Estimates, from a fitted model

For each compound: ML-estimated formation enthalpy [eV/atom]; ML-estimated Debye temperature [kelvin]; ML-estimated thermal conductivity λ [W m⁻¹ K⁻¹]; ML-estimated incompressibility [gigapascals]; ML-estimated elastic modulus [GPa]
Cl3 Cs1 Na2 = -2.19 227 1.30 21.0 28
Er1 Li1 Se2 = -1.91 248 2.33 45.1 69
Mo2FeNi = -0.04 410 22.3 224 250
Li2 Mo2 O7 = -2.14 354 2.16 39.8 61
Br18 Cr2 I9 Sb3 = -0.50 104 0.56 10.1 13
B5 K3 N1 O8 = -2.44 426 2.21 41.2 60
Cl5 I18 Rb6 Sb5 = -0.94 114 0.298 11.9 15
NaLaCl4 (P-6) = -2.57 233 1.28 32.1 32
CrBr2.85Cl0.15 = -1.05 178 1.20 18.7 32
As5 Ca2 Te1 = -0.78 250 1.45 45.5 67
Ge1 Os3 = 0.13 307 11.9 315 300
Ge1 O3 = -1.12 364 7.1 35.3 64
Eu1 Rh1 = -0.53 179 15.2 73 71
Cu2 P1 (P4/nmm) = -0.13 332 37.4 117 120
Cr2 Ga3 Li9 N8 = -0.74 639 4.86 104 180
Ir2 Se8 Ta1 Tl3 = -0.47 146 0.69 40.6 47